{"formula": "Ga₂Pd₃Pt₃", "sg": "No. 47", "xc": "ML-DFT-r2SCAN", "L* (CIELAB colour)": 84.5}
{"formula": "CoGaMgPd", "sg": "No. 216", "xc": "ML-DFT-r2SCAN", "elastic tensor component C12 [GPa]": 102}
{"formula": "BaCr₂O₆V", "sg": "No. 66", "xc": "ML-r²SCAN+U", "maximum local magnetic moment [Bohr magnetons]": 2.58}
{"formula": "Cu₆LaO₇Sr₂₁", "sg": "No. 217", "xc": "ML-DFT-r2SCAN", "Fermi-level density of states [per eV per atom]": 0.426}
{"formula": "Cu₂PS₄Ta", "sg": "No. 121", "xc": "ML-r²SCAN shifted to the HSE06 gap", "index of refraction at 589 nm for light polarized perpendicular to the c-axis": 3.69}
{"formula": "Cd₀.₅Zn₀.₅Se/In₀.₁₂₅Ga₀.₈₇₅As₀.₈₇₅Sb₀.₁₂₅ on InP(001)", "xc": "ML-HSE06 + spin-orbit coupling", "predicted energy gap of the first layer [eV]": 1.73}
{"formula": "GaIn₂Rh₂", "sg": "No. 71", "xc": "ML-DFT-r2SCAN", "imaginary part of the interband dielectric function at 3 eV": 8.9}
{"formula": "Pb₄S₃Se", "sg": "No. 72", "case": "native S interstitial, in the growth that favours it most", "xc": "ML-r²SCAN+rVV10 with HSE06 band edges", "remark": "further charges may be stable", "formation energy at the VBM for charge state +2 [eV]": 1.50}